Estimated by a model fitted to DFT

{"compound": "β-WP2(010)/hexagonal YGa2(11-20) stack", "method": "ML-r²SCAN+rVV10", "work of separation (WoS) [J/m2]": 1.96}
{"compound": "cubic C(110)/cubic YNiBi(100) stack", "method": "ML-r²SCAN+rVV10", "work of separation (WoS) [J/m2]": 2.73}
{"compound": "tetragonal TiH2(112)/tetragonal PbClF(001) stack", "method": "ML-r²SCAN+rVV10", "remark": "this method failed a lab check: work of separation", "work of separation (WoS) [J/m2]": 0.61}
{"compound": "orthorhombic Ta3N5(001)/orthorhombic Ca2Sn(100) stack", "method": "ML-r²SCAN+rVV10", "work of separation (WoS) [J/m2]": 1.79}
{"compound": "cubic Cu3Au(100)/tetragonal ZrO2(001) stack", "method": "ML-r²SCAN+rVV10", "remark": "this method failed a lab check: work of separation", "work of separation (WoS) [J/m2]": 1.23}
{"compound": "P-3m1 Ag2F(01-11) on P63/mmc LiO(10-10)", "method": "ML-r²SCAN+rVV10", "remark": "this method failed a lab check: work of separation", "work of separation (WoS) [J/m2]": 0.73}
{"compound": "hexagonal Ru(0001)/cubic Ar(100) stack", "method": "ML-r²SCAN+rVV10", "remark": "this method failed a lab check: work of separation", "work of separation (WoS) [J/m2]": 0.17}
{"compound": "cubic V3Ge(100)/cubic SiC2N4(100) stack", "method": "ML-r²SCAN+rVV10", "remark": "this method failed a lab check: work of separation", "work of separation (WoS) [J/m2]": 2.39}
{"compound": "C49 ZrSi2(010)/orthorhombic InSbS3(001) stack", "method": "ML-r²SCAN+rVV10", "remark": "this method failed a lab check: work of separation", "work of separation (WoS) [J/m2]": 2.01}
{"compound": "orthorhombic KO(111)/cubic GaAs(111)B stack", "method": "ML-r²SCAN+rVV10", "work of separation (WoS) [J/m2]": 0.86}
{"compound": "tetragonal MnIr(101)/tetragonal TiH2(101) stack", "method": "ML-r²SCAN+rVV10", "work of separation (WoS) [J/m2]": 3.18}
{"compound": "rhombohedral ZnPdF6(0001)/trigonal PtS2(0001) stack", "method": "ML-r²SCAN+rVV10", "work of separation (WoS) [J/m2]": 0.32}